* La2Fe3Si4 (Cmcm): ML-r²SCAN predicted band gap 0.00 eV
* HgVRb₄Cs₂As₄ (R3̄m): ML-r2SCAN+rVV10 formation energy -0.57 eV/atom
* In₀.₈₁₂₅Ga₀.₁₈₇₅As/In₀.₃₁₂₅Ga₀.₆₈₇₅As, pseudomorphic on GaAs(001): ML-HSE06 + spin-orbit coupling (remark: this method failed a lab check) hole barrier from the first layer into the second 0.15 eV
* Nb₂₁Ta₃Hf₈Ge₁₆C₁₆ (Immm): ML-r²SCAN shear modulus 118 GPa